{"formula": "Sn(SSiN)F", "sg": "Pnma", "xc": "ML-r²SCAN+rVV10 shifted to the HSE06 gap", "photon energy hν at the 1 per micron onset of direct absorption [eV]": 3.33}